Machine-learning estimates, not calculations

Q: What does estimated r²SCAN+rVV10 give for cubic SrMg(110) on a tetragonal barium titanate (110) substrate (remark: this method failed a lab check: work of separation)?
A: The interfacial work of separation is 1.91 J/m^2.

Q: What does estimated r²SCAN+rVV10 give for the zircon-structured zirconium silicate (101)–AgMg(110) interface (remark: this method failed a lab check: a work of adhesion's change between two substrates)?
A: The interfacial work of separation is 1.44 J/m^2.

Task: estimate the estimated r²SCAN+rVV10 result for cubic Pd₁₆S₇(110) on a cubic LaZn(110) substrate.
Answer: interfacial work of separation 3.31 J/m^2

Task: estimate the estimated r²SCAN+rVV10 result for Fm-3m SnF3(100) on I4/mmm Ca4As2O(001).
Answer: interfacial work of separation 1.62 J/m^2

Q: What does estimated r²SCAN+rVV10 give for cubic Pd₁₆S₇(110) on a body-centered cubic tantalum(110) substrate?
A: The interfacial work of separation is 4.47 J/m^2.

Q: What does estimated r²SCAN+rVV10 give for hexagonal strontium(101̄0) on a tetragonal Ta₂Ni(110) substrate?
A: The interfacial work of separation is 2.28 J/m^2.

Q: What does estimated r²SCAN+rVV10 give for I4/mmm Ca4Bi2O(001) on P213 RuGe(100)?
A: The interfacial work of separation is 1.82 J/m^2.

Task: estimate the estimated r²SCAN+rVV10 result for CdI2-type palladium ditelluride (0001) on a hexagonal manganese telluride (0001) substrate (remark: this method failed a lab check: work of separation).
Answer: interfacial work of separation 0.53 J/m^2

Q: What does estimated r²SCAN+rVV10 give for the La-terminated X1 oxyorthosilicate-structured lanthanum oxyorthosilicate (010)–nickel(111) interface (remark: this method failed a lab check: a work of adhesion's change between two substrates)?
A: The interfacial work of separation is 1.28 J/m^2.

Task: estimate the estimated r²SCAN+rVV10 result for tetragonal iron platinum (100) on a cubic cobalt disilicide (111) substrate.
Answer: interfacial work of separation 3.7 J/m^2

Q: What does estimated r²SCAN+rVV10 give for R-3m Ti8C5(01-15) on Pm-3m LuPd(100)?
A: The interfacial work of separation is 2.96 J/m^2.

Task: estimate the estimated r²SCAN+rVV10 result for Pm-3m TiRu(100) on P3121 IrGe4(10-11).
Answer: interfacial work of separation 4.15 J/m^2

Task: estimate the estimated r²SCAN+rVV10 result for the orthorhombic perovskite-structured yttrium orthoaluminate (001)–palladium(111) interface (remark: this method failed a lab check: a work of adhesion's change between two substrates).
Answer: interfacial work of separation 1.5 J/m^2

Task: estimate the estimated r²SCAN+rVV10 result for rhombohedral nickel(II) sulfide (112̄0) on a cubic lanthanum(111) substrate.
Answer: interfacial work of separation 3.35 J/m^2

Q: What does estimated r²SCAN+rVV10 give for monoclinic bismuth vanadate (010) on a polar orthorhombic zirconia(100) substrate?
A: The interfacial work of separation is 2.21 J/m^2.

Q: What does estimated r²SCAN+rVV10 give for cubic praseodymium hexaboride (111) on a cubic titanium carbide (100) substrate?
A: The interfacial work of separation is 1.86 J/m^2.

Q: What does estimated r²SCAN+rVV10 give for orthorhombic Rb₂PtS₂(001) on an orthorhombic antimony selenide (101) substrate?
A: The interfacial work of separation is 0.33 J/m^2.

Task: estimate the estimated r²SCAN+rVV10 result for cubic LuMg(110) on a face-centered cubic aluminum(100) substrate.
Answer: interfacial work of separation 2.41 J/m^2

Q: What does estimated r²SCAN+rVV10 give for tetragonal tungsten monoboride (001) on a B1 neodymium monotelluride (100) substrate?
A: The interfacial work of separation is 2.03 J/m^2.

Q: What does estimated r²SCAN+rVV10 give for β-Ta₂N(112̄1̄) on a tetragonal NbRu(110) substrate?
A: The interfacial work of separation is 4.46 J/m^2.

Q: What does estimated r²SCAN+rVV10 give for Fm-3m ZrB12(100) on Fm-3m Cu(110)?
A: The interfacial work of separation is 3.3 J/m^2.

Q: What does estimated r²SCAN+rVV10 give for trigonal Ge₂As₂Te₅(0001) on an orthorhombic V₂MoO₈(010) substrate?
A: The interfacial work of separation is 0.42 J/m^2.

Q: What does estimated r²SCAN+rVV10 give for Co2Si-type dinickel germanide (100) on a rhombohedral barium hexafluorostannate (101̄0) substrate (remark: this method failed a lab check: work of separation)?
A: The interfacial work of separation is 0.56 J/m^2.

Q: What does estimated r²SCAN+rVV10 give for the B-type pentoxide-structured tantalum pentoxide (100)–cerium(111) interface (remark: this method failed a lab check: a work of adhesion's change between two substrates)?
A: The interfacial work of separation is 1.98 J/m^2.

Q: What does estimated r²SCAN+rVV10 give for I4/mcm CuAl2(110) on R-3m CdCN2(11-20) (remark: this method failed a lab check: work of separation)?
A: The interfacial work of separation is 1.24 J/m^2.

Q: What does estimated r²SCAN+rVV10 give for orthorhombic Sr₃Sn₂O₇(100) on a sulvanite-type copper vanadium selenide (100) substrate?
A: The interfacial work of separation is 0.95 J/m^2.

Task: estimate the estimated r²SCAN+rVV10 result for cubic gallium arsenide (100) on an orthorhombic gold(III) oxide (110) substrate.
Answer: interfacial work of separation 3.89 J/m^2

Task: estimate the estimated r²SCAN+rVV10 result for Pm-3m Cu3Au(110) on C2/m Pt3Si(110).
Answer: interfacial work of separation 3.13 J/m^2

Q: What does estimated r²SCAN+rVV10 give for Pm-3m Ba3SnO(110) on F-43m AlAs(110) (remark: this method failed a lab check: work of separation)?
A: The interfacial work of separation is 0.9 J/m^2.

Task: estimate the estimated r²SCAN+rVV10 result for Cu(001) on VC(001) (rock salt structure) (remark: this method has passed no lab check, and failed one on pairs that react).
Answer: interfacial work of separation 2.49 J/m^2

Q: What does estimated r²SCAN+rVV10 give for C2/m BaBiO3(10-1) on I-42d CuInTe2(110)?
A: The interfacial work of separation is 1.12 J/m^2.

Q: What does estimated r²SCAN+rVV10 give for tetragonal Ta₂Se(001) on a NaCl-type thorium monophosphide (100) substrate?
A: The interfacial work of separation is 0.71 J/m^2.